Machine-learning estimates for materials that may not exist

Within ML-r2SCAN+rVV10 with HSE06 band edges, NbAs (101)/tetragonal HfO₂ (001) (remark: this method failed a lab check) is found to have an electron Schottky barrier of 1.69 eV. P63/mmc Zr(10-10) on Pca21 ZrO2(100) was studied in ML-r2SCAN+rVV10 with HSE06 band edges (remark: this method failed a lab check), where its electron Schottky barrier equals 1.06 eV. Y₂C (0001)/BaO (100) was studied in ML-r2SCAN+rVV10 with HSE06 band edges (remark: this method failed a lab check), where its electron Schottky barrier equals 0.10 eV. Within ML-r2SCAN+rVV10 with HSE06 band edges, CuAl (001)/Mg₃BN₃ (101̄2) (remark: this method failed a lab check) is found to have an electron Schottky barrier of 0.49 eV.